Estimated by a model fitted to DFT

ML-r2SCAN+rVV10 predicts that the ScSb(100) [Fm-3m]/TiC(100) [Fm-3m] interface has a work of separation of 1.1 J/m^2.
ML-r2SCAN+rVV10 gives Fm-3m Co(100) on Cmcm NaAlF4(010) (remark: this method failed a lab check: work of separation) a work of separation of 0.2 J/m^2.
ML-r2SCAN+rVV10 predicts that Sr(111)/VB(101) (remark: this method has passed no lab check, and failed one on pairs that react) has a work of separation of 2.13 J/m^2.
ML-r2SCAN+rVV10 gives the TiRe(100) [Pm-3m]/Pb(111) [Fm-3m] interface a work of separation of 2.78 J/m^2.
ML-r2SCAN+rVV10 gives the PdCoO$_{2}$(01-12) [R-3m]/ZnCl$_{2}$(110) [Pna2$_{1}$] interface (remark: this method failed a lab check: work of separation) a work of separation of 0.67 J/m^2.
ML-r2SCAN+rVV10 predicts that the NbO(110) [Pm-3m]/BaSnO$_{3}$(100) [Pm-3m] interface (remark: this method failed a lab check: work of separation) has a work of separation of 2.22 J/m^2.
ML-r2SCAN+rVV10 gives the MoN(10-10) [P6$_{3}$mc]/ThRh$_{3}$(100) [Pm-3m] interface a work of separation of 4.26 J/m^2.
ML-r2SCAN+rVV10 gives the InTe(111) [Fm-3m]/CaTi$_{2}$O$_{4}$(001) [Cmcm] interface a work of separation of 1.4 J/m^2.